compound, symmetry, case, functional, remark, result
Fe₄Cu₃ErS₁₂, "Im3̄, no. 204", -, ML-r²SCAN+U, -, largest phonon band gap 13 cm^-1
"amorphous Al–Hf–Si–O–N (26.1 at.% Al, 8.4 at.% Hf, 7.6 at.% Si, 31.3 at.% O and 26.6 at.% N)", -, -, ML-r²SCAN+rVV10, a learned potential made the glass, bond length (mean) 1.901 angstrom
Ca₇SiN₆, "Pbcn, no. 60", -, ML-HSE06, -, clamped-ion polarisability 29.8 Å³ per formula unit
MnCo₃S₄, "P4̄3m, no. 215", at 300 K, ML-r²SCAN+rVV10, -, volumetric heat capacity at constant volume 2.04 MJ/(m³ K)
AgPd₄Sc, "C2/m, no. 12", -, ML-r²SCAN, -, ratio of absorption cross-section to particle volume for a small sphere suspended in water at wavelengths of 400 to 700 nm 14.4 μm²/μm³
ZnCuMgSr, "P4̄2m, no. 111", -, ML-r²SCAN, "probably metallic, and in good metals electrons carry most of the heat", "κL,min 0.498 W/m·K"
CoSiF₆, "R3̄, no. 148", -, ML-HSE06, -, refractive index 1.445
AgHgSCl, P212121, -, ML-r²SCAN+rVV10, -, maximum ωLO(Γ) 373 cm^-1
SnYNaCl₆, "P312, no. 149", -, ML-r²SCAN+SOC, -, r2SCAN+SOC band gap 3.70 eV
SnBi₂BaS₆, "R3, no. 146", at 300 K, ML-r²SCAN+rVV10, -, tunnelling contribution as a percentage of thermal conductivity 24.3
Lu₃Li₁₀SbAt₂₂, "I4̄m2, no. 119", -, ML-r²SCAN+rVV10 and r²SCAN, -, αh 3.2
Ti15Nb2Co12Mo, I4mm, -, ML-r²SCAN, -, D(EF) 0.62 per eV per atom
AgCaI₃, "C2/m, no. 12", -, ML-r²SCAN+SOC, -, conduction-band spin-splitting coefficient α 0.0000 eV Å
Ni₉Co₃P₈O₃₂, "P4₂/mnm, no. 136", -, ML-r²SCAN+U shifted to the HSE06 gap, -, long-wavelength limit of the optical refractive index n∞ 1.77
Cr₆InTe₈, "P3̄m1, no. 164", -, ML-r²SCAN, -, largest sphere-integrated spin magnetisation 3.55 Bohr magnetons
Zn₂Ag₃Ca₄, "P3̄m1, no. 164", -, ML-r²SCAN, -, bulk modulus under hydrostatic loading 39 GPa
KPaBr5, C2/c, -, ML-r²SCAN+rVV10 shifted to the HSE06 gap, -, birefringence (λ = 589 nm) 0.053
MoBe₂NpGd₂O₈, "Pnma, no. 62", -, ML-r²SCAN+U, -, modulus of elasticity 219 GPa
HgGaO2(OH)2, C2/m, -, ML-HSE06, -, estimated minimum direct band gap 2.74 eV
Y₂Se₂S, "Cmcm, no. 63", -, ML-r²SCAN, -, phonon free energy Fph(600 K) -168 meV per atom
Zr₂Al₃N₃Bi₂, "P4/mmm, no. 123", -, ML-r²SCAN+rVV10, -, volume per atom 17.3 A^3/atom
IrGaFeS₅, "P1̄, no. 2", -, ML-r²SCAN+rVV10, -, μ0M 0.000 T
Fm-3m K2S(110) on P-4m2 InGaSb2(100) [zincblende (110)], -, -, ML-r²SCAN+rVV10 with HSE06 band edges, -, Ec(K₂S) - Ec(InGaSb₂) 0.93 eV
ScCoTe₂, "Cmce, no. 64", -, ML-r²SCAN+rVV10, -, logarithmic volume derivative of the magnetic moment 0.45
OsOBrI, Imm2, -, ML-r²SCAN+rVV10 shifted to the HSE06 gap, -, estimated absorption edge offset above Eg 0.095 eV
Ca₂Ni₆SiBe, "R3̄m, no. 166", -, ML-r²SCAN, -, D(EF) 0.543 per eV per atom
FeCr₄Zr₉, "P6₃/mmc, no. 194", -, ML-r²SCAN, -, C44 33.1 GPa
Ag8PdGa2, C2/m, -, ML-r²SCAN, -, average interband contribution to Im(ε) in the 800–2500 nm range 37.7
RhIrZrHf, "F4̄3m, no. 216", -, ML-r²SCAN, -, R(450 nm) 30.0 %
RuZn₃O₅, "Pmma, no. 51", -, ML-r²SCAN+U, -, separation of the two highest valence bands in the VBM spin channel 0.021 eV
Ru(0001) on V2C(111) (ζ-Fe2N structure), -, -, ML-r²SCAN+rVV10, -, equilibrium interfacial distance d0 1.53 angstrom
BaBi2Te4, Amm2, at 300 K, ML-r²SCAN+rVV10, -, median τph (heat carriers) 10.4 ps